Within ML-r2SCAN+rVV10 on a learned potential's paths, migration of the sulfur vacancy in PtS2 (P-3m1, trigonal) (path: the easiest) is found to have a migration barrier of 2.01 eV. Within ML-r2SCAN on a learned potential's paths, migration of the gadolinium vacancy in Gd2Cu (I4/mcm, tetragonal) (path: the easiest) is found to have a migration barrier of 0.55 eV. Within ML-r2SCAN on a learned potential's paths, Li migration by the vacancy mechanism in Li4B3C9 (Amm2) (path: the easiest) is found to have a migration barrier of 0.77 eV. O migration by the vacancy mechanism in C14H13N3O3S (P21) (charge: -2, path: the easiest) was studied in ML-r2SCAN on a learned potential's paths, where its migration barrier equals 1.01 eV. Na migration by the interstitial mechanism in Na2In2Bi2Sb5As (Pmn21) (charge: 3, path: the easiest) was studied in ML-HSE06 on a learned potential's paths, where its migration barrier equals 0.34 eV. Al_i diffusion in Al (Fm-3m, cubic) (path: the easiest) was studied in ML-r2SCAN on a learned potential's paths, where its migration barrier equals 0.14 eV. Na_i diffusion in NaTa3O8 (C2/c, monoclinic) (ion charge: 1, path: the easiest) was studied in ML-r2SCAN on a learned potential's paths, where its migration barrier equals 0.67 eV. Within ML-r2SCAN on a learned potential's paths, Al_i diffusion in ScAl2Si2 (P-3m1, trigonal) (path: the easiest) is found to have a migration barrier of 0.65 eV.